Estimates for ideal, clean interfaces

## PrCd(111) grown on HfS$_{2}$(0001)
ML-r2SCAN+rVV10 results
remark: this method failed a lab check: work of separation
separation work: 1.4 J m-2

## I41/a CaWO4(112) on R-3m CuAlO2(01-12)
ML-r2SCAN+rVV10 results
separation work: 0.78 J m-2

## Fm-3m Co2MnAl(110) on Fm-3m Co2FeAl(110)
ML-r2SCAN+rVV10 results
separation work: 5.62 J m-2

## cubic ZrO$_{2}$(110) grown on ZrS$_{3}$(001)
ML-r2SCAN+rVV10 results
separation work: 0.63 J m-2

## Yb$_{3}$Si$_{5}$(10$\bar{1}$1) grown on VNi$_{3}$(001)
ML-r2SCAN+rVV10 results
separation work: 3.76 J m-2

## AlN(11$\bar{2}$0) grown on CaCrO$_{4}$(101)
ML-r2SCAN+rVV10 results
separation work: 1.24 J m-2

## body-centered cubic W(110) grown on VRh$_{3}$(100)
ML-r2SCAN+rVV10 results
separation work: 6.37 J m-2

## Sr-terminated cubic perovskite-structured SrVO$_{3}$(001) covered by Ni(001)
ML-r2SCAN+rVV10 results
remark: this method has passed no lab check, and failed one on pairs that react
ideal work of separation (W$_{sep}$): 1.38 J m-2

## Ga$_{2}$AsP(112) [zincblende (110)] grown on SiGe(110)
ML-r2SCAN+rVV10 results
separation work: 2.5 J m-2

## cubic ZrMo₂(110)/rhombohedral RbLaS₂(0001) interface
ML-r2SCAN+rVV10 results
remark: this method failed a lab check: work of separation
separation work: 0.41 J m-2

## Pm-3m ScPd3(100) on P43212 ZnP2(001)
ML-r2SCAN+rVV10 results
remark: this method failed a lab check: work of separation
separation work: 1.87 J m-2

## P-6m2 MoC(11-20) on R-3c Al6Ge5(10-11)
ML-r2SCAN+rVV10 results
remark: this method failed a lab check: work of separation
separation work: 3.13 J m-2